compound  space group  theory  result
BiNaTe2  R-3m, No. 166  ML-r2SCAN+rVV10  effective hole mass 0.9 m_e
CaY2Sb2  P4/nmm  ML-r2SCAN  K_0 55 GPa